crystal; space group; functional; hydrostatic bulk modulus [GPa]
TaTi8Fe10Ir; P42/mmc; ML-r²SCAN; 146
Y4TiRh3; Pmmm; ML-r²SCAN; 93
Sr2Mn2P3IrPt13; No. 62; ML-r²SCAN; 175
F4Ga; P-421c; ML-r²SCAN; 35
YGa3Se6; No. 11; ML-r²SCAN; 42
Ta3V2Ru; P42/mbc; ML-r²SCAN; 220
YbVGa3; No. 123; ML-r2SCAN+U; 81
RbCrTe2; No. 166; ML-r2SCAN+rVV10; 39
Cs2LiP; No. 63; ML-r2SCAN+rVV10; 14
Ti4Ru5Si; P4/mmm; ML-r²SCAN; 240
La3HfP4; No. 65; ML-r²SCAN; 90
Sr3Ga2NbO9; No. 164; ML-r²SCAN; 171
TiGa4Ir6N8; No. 119; ML-r²SCAN; 267
CrSbAsS6; No. 13; ML-r2SCAN+rVV10; 30
Ba5Ga4; C2/m; ML-r²SCAN; 20
Ca2FeIr5B2; No. 127; ML-r²SCAN; 209
Mn6AlGeAsN; No. 111; ML-r²SCAN; 86
Ca2Ti5Ni5Sb2; No. 10; ML-r²SCAN; 93
Ti3Al2In2Ni3Te4; R-3; ML-r²SCAN; 60
Y4Pt2Zn5; No. 139; ML-r²SCAN; 82
Se3CrC3; No. 63; ML-r²SCAN; 25
LaRh3Sn2; P6mm; ML-r²SCAN; 129
ZrAuCd; Pnma; ML-r²SCAN; 115
Ni6S; No. 163; ML-r²SCAN; 190
C15H16N4O4; No. 20; ML-r2SCAN+rVV10; 14
HfMnCN; No. 166; ML-r²SCAN; 231
SrHgB3Mo6Ru18; No. 225; ML-r²SCAN; 265
Ba3BiRu2O9; No. 164; ML-r²SCAN; 143
Mg9Be2P12Ru15Pt2; No. 6; ML-r²SCAN; 178
C16H24Br2Al2O4; No. 2; ML-r2SCAN+rVV10; 9
LaPd2Ga3; No. 191; ML-r²SCAN; 111
Ba2Al2Se5; No. 41; ML-r²SCAN; 31